a-Sr0.91Al0.09O1.04
functional: ML-r²SCAN with HSE06's shift
remark: a learned potential made the glass; this method failed a lab check
predicted Tauc gap: 3.8 eV

a-Te0.73La0.13Si0.07Al0.07O1.9
functional: ML-r²SCAN with HSE06's shift
remark: a learned potential made the glass; this method failed a lab check
predicted Tauc gap: 3.7 eV

amorphous zirconium silicon oxynitride (Si/(Zr+Si) = 0.34, N/(N+O) = 0.5)
functional: ML-r²SCAN with HSE06's shift
remark: a learned potential made the glass; this method failed a lab check
predicted Tauc gap: 3.4 eV

a-Si0.58P0.21La0.21O2
functional: ML-r²SCAN with HSE06's shift
remark: a learned potential made the glass; this method failed a lab check
predicted Tauc gap: 6.8 eV